Estimates for ideal, clean interfaces

crystal & functional & work of interfacial separation [J/m^2] \\
\hline
Pm-3m HoRh(110) on P63/mmc Pt2Si3(0001) & ML-estimated r²SCAN+rVV10 & 3.25 \\